# Values estimated by a neural network for known or invented materials (not calculations)

ML-r²SCAN+rVV10 predicts that Al$_{2}$O$_{3}$-GeO$_{2}$-ZrO$_{2}$-SiO$_{2}$ glass (molar ratio 34.2:37.6:16.1:12.1) (remark: a learned potential made the glass) has an elastic modulus of 115 GPa. ML-r²SCAN+rVV10 gives Ge$_{0.74}$W$_{0.15}$Y$_{0.11}$O$_{1.71}$N$_{0.26}$ glass (remark: a learned potential made the glass) an elastic modulus of 62 GPa. ML-r2SCAN gives B$_{37}$Fe$_{36}$Ni$_{21}$Ga$_{6}$ glass (remark: a learned potential made the glass; the modulus is about 15% above a fully relaxed glass's) an elastic modulus of 187 GPa. ML-r²SCAN+rVV10 gives WN$_{2}$ glass (remark: a learned potential made the glass) an elastic modulus of 149 GPa. ML-r²SCAN+rVV10 predicts that amorphous In10Se79S11 (remark: a learned potential made the glass) has an elastic modulus of 15.2 GPa. ML-r2SCAN gives Mo$_{64}$Co$_{28}$Si$_{8}$ glass (remark: a learned potential made the glass; the modulus is about 15% above a fully relaxed glass's) an elastic modulus of 180 GPa. ML-r2SCAN gives amorphous Zn47Cu24Ta16P13 (remark: a learned potential made the glass; the modulus is about 15% above a fully relaxed glass's) an elastic modulus of 101 GPa. ML-r²SCAN+rVV10 gives Hf$_{0.41}$Ge$_{0.34}$Zr$_{0.25}$O$_{1.83}$N$_{0.12}$ glass (remark: a learned potential made the glass) an elastic modulus of 119 GPa. ML-r2SCAN gives amorphous Co63Zr25Y12 (remark: a learned potential made the glass; the modulus is about 15% above a fully relaxed glass's) an elastic modulus of 93 GPa. ML-r²SCAN+rVV10 predicts that amorphous Si80Y12Ti8 oxide (remark: a learned potential made the glass) has an elastic modulus of 67 GPa. ML-r²SCAN+rVV10 predicts that SiO$_{2}$-K$_{2}$O glass (molar ratio 76.5:23.5) (remark: a learned potential made the glass) has an elastic modulus of 37.4 GPa. ML-r²SCAN+rVV10 gives MgO-Ga$_{2}$O$_{3}$-In$_{2}$O$_{3}$ glass (molar ratio 66.7:26:7.3) (remark: a learned potential made the glass) an elastic modulus of 118 GPa. ML-r²SCAN+rVV10 gives amorphous Sb55Ge23Se18Te4 (remark: a learned potential made the glass) an elastic modulus of 33.1 GPa. ML-r²SCAN+rVV10 gives Ta$_{2}$O$_{5}$-ZrO$_{2}$-TiO$_{2}$-La$_{2}$O$_{3}$ glass (molar ratio 32.2:37:26:4.8) (remark: a learned potential made the glass) an elastic modulus of 106 GPa. ML-r²SCAN+rVV10 gives amorphous Fe68P32 oxynitride with 58% N (remark: a learned potential made the glass) an elastic modulus of 121 GPa. ML-r²SCAN+rVV10 gives ZrO$_{2}$-Al$_{2}$O$_{3}$-TiO$_{2}$ glass (molar ratio 70:25:5) (remark: a learned potential made the glass) an elastic modulus of 144 GPa.